1. tetragonal Au2Tl3F15 [P4/nmm, tetragonal]: ML-PBEsol+U reflectance below the gap 0.073
2. trigonal Li2SrTe2 [P-3m1, trigonal]: ML-r²SCAN and r²SCAN+rVV10 reflectance below the gap 0.145